ML-DFT (r2SCAN) gives GeSn2 in Fm-3m, #225 a wavelength at the reflectance minimum of 510 nm. ML-DFT (r2SCAN) gives PbZnCs2 in Cmcm, #63 a density of states effective mass of holes of 1.77 m₀. ML-DFT (r2SCAN) gives the (01-2) surface of Zr3Y4O12 in P-1, #2 a scalar surface stress ½ Tr f (positive if tensile) of 2.23 N/m. ML-r2SCAN+U predicts that Be4CuO5 in Imma, #74 has a max. atomic moment of 0.70 Bohr magnetons. ML-r2SCAN+rVV10 shifted to the HSE06 gap gives VSF3 in Cmc21, #36 a 589 nm refractive index of 2.22. ML-DFT (r2SCAN) predicts that MgNb14Ta in Cmmm, #65 has a volume-normalised absorption cross-section of a small spherical particle in water over 400–700 nm of 14.4 μm²/μm³. ML-DFT (r2SCAN) gives Pt4MgY2Ge3 in P-4m2, #115 a DOS at the Fermi level (SOC included) of 0.502 per eV per atom. ML-r2SCAN+rVV10 gives SnPbLi2Cl6 in R3, #146 an electron m* (∥ c) of 1.41 m₀.